Within ML-r²SCAN+rVV10 with HSE06 band edges, single-layer PtTe2/ZrSiS (remark: this method failed a lab check) is found to have an n-type Schottky barrier height of 0.85 eV.
single-layer MoSe2/Ir(100) was studied in ML-r²SCAN+rVV10 with HSE06 band edges (remark: this method failed a lab check), where its n-type Schottky barrier height equals 0.93 eV.